Machine-learning estimates, not calculations

Calculations on P213 CoSi(100) on Pm-3m ZrRh3(100) with ML-predicted r2SCAN+rVV10 yield a work of interfacial separation of 4.26 J/m^2. With ML-predicted r2SCAN+rVV10, we obtain for tetragonal MnPt(110) deposited on tetragonal TiGa3(001) a work of interfacial separation of 3.62 J/m^2. Calculations on tetragonal ZrH2(101) deposited on orthorhombic InVO4(011) with ML-predicted r2SCAN+rVV10 (remark: this method failed a lab check: work of separation) yield a work of interfacial separation of 2.01 J/m^2. Calculations on Pm-3m MgAg(100) on P-3m1 HfTe2(0001) with ML-predicted r2SCAN+rVV10 yield a work of interfacial separation of 0.84 J/m^2.